Surrogate-model predictions

ML-predicted DFT-HSE06 predicts that yttrium replacing hafnium adjacent to a native hafnium interstitial in o-hafnium dioxide in Pca21, no. 29 (remark: shallow levels aren't counted) has a (-3/-4) defect level above the top of the valence band of 5.95 eV.

estimated DFT-HSE06 gives tellurium at a substitutional site adjacent to a lithium interstitial defect in diamond cubic silicon in Fd-3m, no. 227 (remark: shallow levels aren't counted) a (+2/+1) defect level above the top of the valence band of 0.34 eV.